Cd2In8As7PSe2 (P1) by ML-r2SCAN+rVV10 → bulk modulus B_0 58 GPa